Estimated by a model fitted to DFT

Formula & Method & Remark & Result \\
\hline
Fm-3m HfC(100) on P21/c La2SiO5(100) & ML-estimated r2SCAN+rVV10 & this method failed a lab check: work of separation & separation work 1.4 J/m² \\
hexagonal Ti$_{2}$AlN (0001)/cubic YPd$_{3}$ (111) & ML-estimated r2SCAN+rVV10 & - & separation work 4.48 J/m² \\
CuAu(101) on NiSi2(110) (fluorite structure) & ML-estimated r2SCAN+rVV10 & this method has passed no lab check, and failed one on pairs that react & ideal work of separation (W$_{sep}$) 2.47 J/m² \\
monoclinic ScNbO$_{4}$ (010)/rhombohedral RbErO$_{2}$ (0001) & ML-estimated r2SCAN+rVV10 & - & separation work 0.3 J/m² \\